These calculated values have been blurred a little, so none is exact.

In the approximate HSE description of O migration by the interstitial mechanism in MoS2 (P63/mmc, bulk 2H, charge 0), the Em in the (0 0 1) plane is 2.05 eV.
Estimated E_mig for 3D diffusion for the O–vacancy pair moving on the Si sublattice in diamond-cubic silicon (q=0, unpaired electrons: 2) (remark: If the spin changes on the way, to 0 unpaired electrons, the barrier in r2SCAN could be as low as 1.97 eV; If the spin changes on the way, to 0 unpaired electrons, the barrier in HSE06 could be as low as 2.16 eV; In r2SCAN, in the smaller cell, this record's own spin lies at only 1.89 eV at the highest saddle of the path with 0 unpaired electrons) (approximate HSE): 2.45 eV.
Next is Sb hopping between interstitial positions in bixbyite scandium oxide (q=+5) (remark: r2SCAN's barrier changed by +0.54 eV from the smaller supercell to the larger, so it may not be converged in the cell's size), where approximate r²SCAN puts the E_mig for 3D diffusion at 3.06 eV.
The predicted E_mig for 3D diffusion for O hopping between interstitial positions in zincblende gallium antimonide (q=0), using approximate r²SCAN, is 1.5 eV.
The Em in the (1 0 0) plane for Ag hopping between interstitial positions in monoclinic hafnium oxide (q=+2, unpaired electrons: 1), according to approximate HSE, is about 3.10 eV.
As for Ga hopping between interstitial positions in monoclinic zirconia (q=+1), the energy barrier for migration along [1 0 1] with approximate HSE comes out at about 2.70 eV.
For Ar hopping between interstitial positions in α-quartz germanium dioxide (q=0), the approximate HSE energy barrier for migration along [0 0 1] is 0.01 eV.
Within the approximate r²SCAN approximation, the E_mig for 3D diffusion for Co hopping between interstitial positions in rhombohedral lanthanum aluminate (q=0, unpaired electrons: 1) takes the value 1.30 eV.
For S migration by the interstitial mechanism in MgO (Fm-3m, rock-salt, charge +2), the Em in the (1 1 1) plane expected from approximate r²SCAN is about 0.13 eV.
